{"compound": "AlHf2N2", "space_group": "Cmmm", "system": "neutral vacancy on the Hf sublattice (VHf), Hf-rich", "method": "ML-r2SCAN", "formation energy E_f [eV]": 2.33}
{"compound": "BiCdMg6", "space_group": "P-6m2", "system": "neutral vacancy on the Cd sublattice (VCd), Cd-rich", "method": "ML-r2SCAN", "formation energy E_f [eV]": 0.71}
{"compound": "InZnLiTe3", "space_group": "Cm", "system": "neutral vacancy on the Te sublattice (VTe), Te-rich", "method": "ML-r2SCAN+rVV10", "formation energy E_f [eV]": 2.08}
{"compound": "Mg3Pd4Bi", "space_group": "Im-3m", "system": "neutral Pd vacancy, Pd-rich", "method": "ML-r2SCAN", "formation energy E_f [eV]": 0.72}